Estimated by a model fitted to DFT

ML-estimated HSE06 gives vacancy-mediated Ru_C (V_C partner) with charge -2 in SiC (space group P63mc) (4H) a migration energy of 4.11 eV.